Rough figures, taken from calculations and perturbed at random.

Approximate r2SCAN meta-GGA predicts the segregation energy from bulk Ge for B in place of Ge or Si at the interface of Ge on Si(111) (1.95×10¹⁴ per cm²) to be 0.1 eV.
Next is Au migration by the vacancy mechanism in TaN (P-6m2, WC-type, on Ta's site, paired with a vacancy of Ta), where approximate r2SCAN meta-GGA puts the 3D migration energy E_m (upper bound) at 4.94 eV.
Estimated grain boundary segregation energy per defect for a Σ3 (110) twist boundary in molybdenum with two boron interstitials, one at position 1 and one at position 2 (approximate r2SCAN meta-GGA): -1.35 eV.
In approximate r2SCAN meta-GGA, the monovacancy formation energy associated with diffusion of rhodium-site silver via rhodium vacancies in fcc Rh is 1.42 eV.
